Calculated results with some random noise added

monoclinic HfO2, S–Ta defect pair (S_{O}–Ta_{Hf})
functional: approximate HSE06
remark: some electrons of S_O–Ta_Hf(-2) may be the host's own; a level of S_O–Ta_Hf may be missing
(2−/−) level relative to the valence band maximum: 5.14 eV

alpha-Al2O3 (space group R-3c), Ge on Al's site next to a vacancy of Al
functional: approximate HSE06
remark: Ge_Al–v_Al can rearrange into a lower defect
(0/+) level relative to the valence band maximum: 1.47 eV

ordered Hf0.5Zr0.5O2 (space group Pc), Mg–Ta defect pair (Mg_{Hf}–Ta_{Hf}), an ordered alloy
functional: approximate HSE06
remark: the host may rearrange around Mg_Hf–Ta_Hf(+1)
(0/+) level relative to the valence band maximum: 1.12 eV